Properties predicted by machine learning for materials that may not exist (not first-principles results).

Dy3AlO6 [Cmc21], (110) face, from the bulk band edges by ML-DFT (r2SCAN) (remark: 4f levels left out) -> ionization potential 5.51 eV
CaAl2O6 [P-31m], (10-10) face, from the bulk band edges by ML-hybrid DFT (HSE06) -> ionization potential 7.46 eV